Rb3Se8AgPb3 is described by an ML-estimated band gap of 1.13 eV. CsAl3O5 is described by an ML-estimated mean atomic volume of 14.1 Å³ per atom. Zr0.9Hf0.1Br2.87 is described by an ML-estimated transverse sound velocity of 1.58 km/sec. LiEr(WO4)2 is described by an ML-estimated E_g^dir of 4.43 electron volts. Mg1.19Dy0.013F1.81 is described by an ML-estimated linear thermal expansion coefficient of 7.4 10⁻⁶/K. Tm1.1Mn0.9O3 is described by an ML-estimated bulk modulus of 173 GPa. SrZnH4 is described by an ML-estimated highest phonon frequency of 1544 wavenumbers. Hg3Se2Br14 is described by an ML-estimated elastic constant C12 of 5.0 GPa.